Machine-learning estimates, not calculations

WSi₂(110) on top of Tc(0001) was studied in ML-r2SCAN+rVV10, where its ideal work of separation equals 4.85 J m-2.

P63/mmc Tm(10-10) on Pnma NaMgF3(101) was studied in ML-r2SCAN+rVV10 (remark: this method failed a lab check: work of separation), where its ideal work of separation equals 0.96 J m-2.

Within ML-r2SCAN+rVV10, YAlO₃(001) on top of K₂Pt(110) is found to have an ideal work of separation of 0.9 J m-2.

BaNbO₃(110) on top of RuO₂(110) was studied in ML-r2SCAN+rVV10, where its ideal work of separation equals 2.35 J m-2.

Cu₂ZnSiTe₄(110) on top of CuAlTe₂(110) was studied in ML-r2SCAN+rVV10, where its ideal work of separation equals 0.73 J m-2.

Within ML-r2SCAN+rVV10, LaRu₂(100) on top of NaMgF₃(101) (remark: this method failed a lab check: work of separation) is found to have an ideal work of separation of 0.92 J m-2.

TmTl(111) on top of ScGe₂(010) was studied in ML-r2SCAN+rVV10, where its ideal work of separation equals 2.25 J m-2.

Within ML-r2SCAN+rVV10, PdTe(101̄0) on top of ZrSe₂(0001) (remark: this method failed a lab check: work of separation) is found to have an ideal work of separation of 0.28 J m-2.